Estimated by a model fitted to DFT

Crystal; Theory; Remark; Result
cubic C(110) on a half-Heusler YNiSb(110) substrate; estimated r²SCAN+rVV10; -; work per unit area to separate the interface into two free surfaces 2.82 J/m²
hexagonal Re(0001) on a hexagonal BaAgSb(112̄0) substrate; estimated r²SCAN+rVV10; this method failed a lab check: work of separation; work per unit area to separate the interface into two free surfaces 2.19 J/m²
I4/mmm RbAgO(110) on Fdd2 Au2O3(010); estimated r²SCAN+rVV10; -; work per unit area to separate the interface into two free surfaces 1.65 J/m²
cubic LaRh₂(100) on a hexagonal Hf₅Si₃(101̄0) substrate; estimated r²SCAN+rVV10; -; work per unit area to separate the interface into two free surfaces 3.94 J/m²
orthorhombic CaAg(010) on a cubic Li₂S(111) substrate; estimated r²SCAN+rVV10; this method failed a lab check: work of separation; work per unit area to separate the interface into two free surfaces 0.54 J/m²
pyrite-type CuS₂(110) on an orthorhombic FeAl₆(001) substrate; estimated r²SCAN+rVV10; -; work per unit area to separate the interface into two free surfaces 2.95 J/m²
Cmc21 MoP2(111) on Fm-3m Pd(110); estimated r²SCAN+rVV10; -; work per unit area to separate the interface into two free surfaces 3.72 J/m²
Ce(111)/rock salt-structured TaN(110) interface; estimated r²SCAN+rVV10; this method has passed no lab check, and failed one on pairs that react; reversible work per unit area to separate the interface into two free surfaces 3.88 J/m²